{"compound": "amorphous Sb53In13Se34", "method": "ML-r2SCAN+rVV10", "remark": "a learned potential made the glass", "energy of formation from the elements [eV/atom]": -0.14}
{"compound": "amorphous In37Ga30Fe24Ge9 oxide", "method": "ML-r2SCAN+rVV10", "remark": "a learned potential made the glass", "energy of formation from the elements [eV/atom]": -1.91}
{"compound": "melt-quenched amorphous W0.76La0.24O1.293N0.898", "method": "ML-r2SCAN+rVV10", "remark": "a learned potential made the glass", "energy of formation from the elements [eV/atom]": -1.93}
{"compound": "amorphous Te71Ni29 oxide", "method": "ML-r2SCAN+rVV10", "remark": "a learned potential made the glass", "energy of formation from the elements [eV/atom]": -1.18}